Estimates, from a fitted model

For each compound: ML-estimated Debye temperature [kelvin]; ML-estimated thermal conductivity k [W/(m K)]; ML-estimated shear modulus [GPa]
TeAgSb2 (P4/nmm) = 170 10.8 19
TbAl₂Sn₂ intermetallic = 261 31.0 30
Sr2TeO = 210 2.88 23
Si₂H₀.₂Hg₅.₈O₇ = 202 1.22 22
Sm2Cr2SiC4 = 450 6.4 90
LuTe2 = 197 18.9 29
HoCa₂ClO₆ = 394 1.55 37
Cl7Ta3 = 194 2.86 18